Wherever a method is named below, the value is a machine-learned estimate of what it would give, not a calculation or measurement. Some random noise has been added.

For reference, the ML-predicted HSE06 binding energy (positive if they attract) (between neutral defects) for Ru replacing Ge adjacent to Ni in an interstitial position in zinc-blende Si0.5Ge0.5 (alloy in an ordered configuration) is 1.4 eV.
The ML-predicted r2SCAN+rVV10 separation energy per unit area (after relaxation, impurity kept on the side that minimizes the energy) for In (101) on ZrO₂ (111) (baddeleyite type) with boron at a dose of 1.3e15 cm^-2 between them (remark: this method failed a lab check: a work of adhesion's change between two substrates) is about 0.97 J m⁻².
The cluster binding energy (isolated neutral vacancy and dopants minus the neutral cluster) for a vacant site bordered by three Se in substitutional positions in diamond cubic Si (Fd-3m), according to ML-predicted HSE06, is 7.46 eV.
For Y on Si's site next to interstitial Pd in α-quartz SiO2 (P3221), the complex binding energy (energy released on pairing) for neutral defects expected from ML-predicted HSE06 is 6.1 eV.
The value we adopt for the ML-predicted r²SCAN work of separation (relaxed separated slabs minus the joined interface, per unit area, with the impurity on its preferred side) of the interface between In (101) and FeB-structured HfSi (111) containing chlorine at 0.20 monolayer coverage (remark: not checked against measurements) is 0.69 J m⁻².
